Predictions of a model fitted to DFT for possibly hypothetical materials (not first-principles results).

P6/mmm NbB2(10-11) on Fm-3m MgO(100) by ML-r2SCAN+rVV10 with HSE06 band edges (remark: this method failed a lab check) -> electron barrier 3.3 eV
monoclinic InGa2As3 in Cc, Co dopant on a Ga site (Co_{Ga}) by an ML model of the study of a defect (r2SCAN+rVV10, against HSE06's band edges) (remark: further charges may be stable) -> defect's formation energy in mid-gap, under the growth that favours it 1.0 eV